# Learned estimates of DFT results (not simulated directly)

ML-r²SCAN with HSE06's shift run on a-Te0.46Sb0.33Ge0.21 (remark: a learned potential made the glass; this method failed a lab check) finished: predicted band gap energy by the Tauc method = 0.43 eV
ML-r²SCAN+rVV10 run on Fr2NaLaCl6 (Fm-3m) finished: formation enthalpy = -2.53 eV per atom
ML-r²SCAN run on Zn2MoO5 (P212121, no. 19) finished: m_h = 5.0 m_e
ML-r²SCAN+rVV10 run on amorphous silicon boron oxynitride (Si0.96B0.04O0.223N1.171) (remark: a learned potential made the glass) finished: mass density = 2.95 g cm⁻³
ML-r²SCAN+rVV10 run on KMg5Pt2 (Immm, no. 71), (1 0 1) face finished: vacuum work function = 2.79 eV
ML-r²SCAN, quasi-harmonic to first order run on Mn3FeGe2 (Amm2, no. 38) finished: average linear CTE at 300 K (r2SCAN) = 17.0 ppm/K
ML-r²SCAN+rVV10 run on BaSr2Te3 (P-3m1) finished: shear modulus = 21.6 GPa
ML-r²SCAN with HSE06's shift run on amorphous Hf75Ta21As4 oxide (remark: a learned potential made the glass; this method failed a lab check) finished: predicted band gap energy by the Tauc method = 4.95 eV
ML-r²SCAN+rVV10 run on BaAg2GeSe2S2 (C2), neutral Ag vacancy, Ag-rich finished: E_form = 0.01 eV
ML-r²SCAN on a learned potential's paths run on NaInSe2 (R-3m, no. 166), Na interstitial migration, path: the easiest finished: migration energy barrier = 0.34 eV
ML-r²SCAN run on LaAgIn3 (I4mm, no. 107), (1 0 5) face finished: vacuum work function = 3.83 eV
ML-r²SCAN run on nickel niobate (P42/mnm, no. 136), (1 1 0) face finished: E_vac − E_VBM = 7.10 eV